lithium nitride (10-10) contacted by copper (111); ML-r2SCAN+rVV10 with HSE06 band edges (remark: this method failed a lab check); ΦBn 0.83 eV